Estimates, from a fitted model

compound | ML-estimated fundamental band gap [electronvolts]
LaAlS3: 2.93
Cs2RbSbSe3: 2.24
Ca2.5Sn0.5O4: 4.69
Pb7S2Sb4Se15Zn4: 1.05
Cu1.97Zn0.98Ge0.0828Sn0.0072Si0.93Se4: 2.04
P0.01Si0.99: 1.17
NiO4Rh2: 1.78
PH5ONCl2: 5.49
I8NiSc2: 1.84
CuC2(ON)2: 2.26
In0.1Ga0.9As: 1.26
Sr2GdNbO6: 3.98
Ba2CClN2: 3.94
WO2.7Te0.3: 1.56
ScTl0.98Ag0.02S2: 1.49
Ba3N2: 0.82
Cl3In: 5.10
Mg1.7Be0.3AgAlSe4: 2.95
BeTe2Zn (#26): 2.71
GaCu(PSe3)2 (P-31c): 1.68
Eu2HgS5 (#62): 1.65
Br3NbZn: 1.00
Sr0.16Nd1.84Mo2O7: 0.57
CdZnGe2As3.6Sb0.4: 0.75
LiTbO2 (I41/amd): 5.67
K6S6Se: 2.22
Mn0.4Co0.6O: 3.08
Rb1.56Ni0.22Zr7.78O16: 4.54
Fe3InS6: 0.65
Ga2Hg4Sm2Te11Zn: 0.84
Bi9Cu3Rb4S17: 0.66
CoInLa3O7: 2.43